Approximate values from a learned model for materials that may not exist (not calculations)

Sc2MgN3 (I4/mmm) by ML-OFR2 → net moment 0.006 μB per atom
Ti4MoNi3 (Cmcm) by ML-r2SCAN meta-GGA → lead of parallel spins over the best other order -1 meV per magnetic atom
Tl2HgBr4 (C2/m) by ML-r²SCAN+rVV10 → cohesive energy 2.37 eV/atom
CsCuHfS3 (Cmcm) by ML-r²SCAN + spin-orbit coupling → conduction spin splitting 0.0 meV
La8CO4N3 (R-3m) by ML-r2SCAN meta-GGA → cohesive energy with spin-orbit coupling 6.25 eV/atom
CdAl4O7 (C2/c) by ML-r2SCAN meta-GGA → zero point energy 85 meV/atom
Sc6Mn5Si33NiC31 (Pmmn) by ML-r2SCAN meta-GGA → universal anisotropy index 0.246
CuZn(110)/rock salt-structured NaF(001) interface by ML-r²SCAN+rVV10 → spacing 2.71 Å
C28H28CdCl2O8 (Pmm2) by ML-r²SCAN+rVV10 → distance to the next conduction band 0.07 eV
Sc12Co6Al (Im-3) by ML-r2SCAN meta-GGA → rms Fermi velocity 1.51 ×10⁵ m/s
Ba4As2O (I4/mmm) by ML-HSE06 hybrid DFT → electronic polarisability 36.5 Å³ per formula unit
Nb2CrFe3 (P63/mmc) by ML-r2SCAN meta-GGA → width of hyperbolic range 0.000 eV